Estimated by a model fitted to DFT

Q: What does surrogate r²SCAN+rVV10 give for Pm-3m BaZrO3(100) on Pm-3m KZnF3(100)?
A: The work of separation is 2.14 J m-2.

Q: What does surrogate r²SCAN+rVV10 give for Pd(111) deposited on LaInO3(001) (remark: this method failed a lab check: a work of adhesion's change between two substrates)?
A: The work of separation is 1.68 J m-2.

Task: estimate the surrogate r²SCAN+rVV10 result for GeTe(11-20) (R3m) with a Rh(100) (Fm-3m) overlayer (remark: this method failed a lab check: work of separation).
Answer: work of separation 3.09 J m-2

Q: What does surrogate r²SCAN+rVV10 give for CuAlO2(10-10) (P63/mmc) with a ScPd3(100) (Pm-3m) overlayer (remark: this method failed a lab check: work of separation)?
A: The work of separation is 1.75 J m-2.

Q: What does surrogate r²SCAN+rVV10 give for Ti2N(110) (P42/mnm) with an In(101) (I4/mmm) overlayer?
A: The work of separation is 3.14 J m-2.

Q: What does surrogate r²SCAN+rVV10 give for LaOCl(001) (P4/nmm) with a Cu2CdSiTe4(001) (I-42m) overlayer?
A: The work of separation is 0.21 J m-2.

Task: estimate the surrogate r²SCAN+rVV10 result for KAuO2(010) (Pmmm) with a SrCl2(111) (Fm-3m) overlayer.
Answer: work of separation 0.14 J m-2

Q: What does surrogate r²SCAN+rVV10 give for I41/amd Sn(100) on Pm-3m VTc(110)?
A: The work of separation is 3.1 J m-2.

Task: estimate the surrogate r²SCAN+rVV10 result for TiN(100) (Fm-3m) with a CuAl(11-2) (C2/m) overlayer.
Answer: work of separation 1.45 J m-2

Q: What does surrogate r²SCAN+rVV10 give for Sr(0001) (P63/mmc) with a Mg(10-11) (P63/mmc) overlayer?
A: The work of separation is 1.12 J m-2.

Task: estimate the surrogate r²SCAN+rVV10 result for TaIrTe4(001) (Pmn21) with a WN(0001) (P-6m2) overlayer.
Answer: work of separation 1.61 J m-2

Q: What does surrogate r²SCAN+rVV10 give for KNdS2(10-11) (R-3m) with an Ir(110) (Fm-3m) overlayer (remark: this method failed a lab check: work of separation)?
A: The work of separation is 1.61 J m-2.

Task: estimate the surrogate r²SCAN+rVV10 result for Pnma GeSe(100) on P63/mmc Zr2N2S(0001).
Answer: work of separation 0.53 J m-2

Q: What does surrogate r²SCAN+rVV10 give for CaSnO3(0001) (R-3) with a Ta2O5(100) (C2/c) overlayer?
A: The work of separation is 0.84 J m-2.

Q: What does surrogate r²SCAN+rVV10 give for La(0001) (P63/mmc) with a TiSe(10-10) (P63/mmc) overlayer?
A: The work of separation is 1.8 J m-2.

Q: What does surrogate r²SCAN+rVV10 give for Hf5Si3(10-10) (P63/mcm) with a Nb3B4(001) (Immm) overlayer?
A: The work of separation is 4.51 J m-2.

Task: estimate the surrogate r²SCAN+rVV10 result for PtS2(0001) (P-3m1) with a PbS(100) (Fm-3m) overlayer.
Answer: work of separation 0.38 J m-2

Task: estimate the surrogate r²SCAN+rVV10 result for Ce(001) deposited on N-terminated Ti3AlN(111) (remark: this method has passed no lab check, and failed one on pairs that react).
Answer: work of separation 2.99 J m-2

Q: What does surrogate r²SCAN+rVV10 give for FeP2(001) (Pnnm) with a Sn(100) (I41/amd) overlayer (remark: this method failed a lab check: work of separation)?
A: The work of separation is 1.7 J m-2.

Q: What does surrogate r²SCAN+rVV10 give for AlSb(111)B (F-43m) with a TaS2(0001) (P63/mmc) overlayer (remark: this method failed a lab check: work of separation)?
A: The work of separation is 0.67 J m-2.

Task: estimate the surrogate r²SCAN+rVV10 result for YIr2(110) (Fd-3m) with a Pd3Te2(010) (Cmcm) overlayer.
Answer: work of separation 3.1 J m-2

Q: What does surrogate r²SCAN+rVV10 give for Ti3Al(0001) (P63/mmc) with a Mg(0001) (P63/mmc) overlayer?
A: The work of separation is 2.36 J m-2.

Task: estimate the surrogate r²SCAN+rVV10 result for TaMoN(001) (P4/nmm) with a Ti(10-10) (P63/mmc) overlayer.
Answer: work of separation 3.59 J m-2

Task: estimate the surrogate r²SCAN+rVV10 result for P4/mmm TiAlN2(001) [rock salt (100)] on I-42d CdSnP2(100) (remark: this method failed a lab check: work of separation).
Answer: work of separation 1.2 J m-2